A fitted model's guesses for real and hypothetical materials (not simulated directly)

[ML-r2SCAN+rVV10] InAlTe2 (P3m1), neutral Te vacancy, Te-rich: defect formation energy = 2.39 eV
[ML-r²SCAN] Pd3SeS2 (P4_2/mmc), neutral S vacancy, S-rich: defect formation energy = 2.86 eV
[ML-r²SCAN] Zn2AlSbSe2 (C222), neutral Se vacancy, Se-rich: defect formation energy = 3.78 eV
[ML-r²SCAN] LaPtSn2 (Immm), neutral Pt vacancy, Pt-rich: defect formation energy = 2.39 eV
[ML-r²SCAN] Pt2Al3 (P-3m1), neutral Pt vacancy, Pt-rich: defect formation energy = 3.13 eV
[ML-r²SCAN] Ni3PtMg4 (P2_1/m), neutral Pt vacancy, Pt-rich: defect formation energy = 2.18 eV
[ML-r²SCAN] YZr24Ge2O50 (P-1), neutral O vacancy, O-rich: defect formation energy = 4.67 eV
[ML-r²SCAN] Hf5Os4Ag (P4/mmm), neutral Hf vacancy, Hf-rich: defect formation energy = 3.18 eV
[ML-r²SCAN] ZnP2N4 (I-4), neutral Zn vacancy, Zn-rich: defect formation energy = 5.67 eV
[ML-HSE06+D3] AgGa3As2Te2 (P-4m2), neutral Te vacancy, Te-rich: defect formation energy = 1.71 eV
[ML-r²SCAN] Ca3YTe2O9 (P6_3/mmc), neutral O vacancy, O-rich: defect formation energy = 2.25 eV
[ML-r²SCAN] YAl2Pt (Cmcm), neutral Al vacancy, Al-rich: defect formation energy = 2.42 eV